Estimated by a model fitted to DFT

compound	functional	remark	work of separation [J/m²]
Cmcm HfGe2(010) on Cmcm DyCl3(001)	ML-estimated r2SCAN+rVV10	this method failed a lab check: work of separation	0.84
full-Heusler Co$_2$FeSi(110) on a 3C-Ag(100) substrate	ML-estimated r2SCAN+rVV10	-	2.56
Pt(111)/TiSi$_2$(010) (C54 type) interface	ML-estimated r2SCAN+rVV10	this method has passed no lab check, and failed one on pairs that react	4.19
B2 PrHg(111) on a cubic MgSe$_2$(100) substrate	ML-estimated r2SCAN+rVV10	this method failed a lab check: work of separation	2.77